Machine-learning estimates, not calculations

Formula  Space group  System  Theory  Remark  Result
monoclinic HfO2  -  nearest-neighbour configuration of substitutional B on the Hf site and the Cd-on-Hf substitution  surrogate HSE06  shallow levels aren't counted  -3/-4 thermodynamic level (from VBM) 5.61 eV
HfZrO4  Pc  1NN complex of Ta on the Hf sublattice with I occupying one O site, an ordered alloy  surrogate HSE06  shallow levels aren't counted  location of ε(+2/+1) above the valence band edge 4.3 eV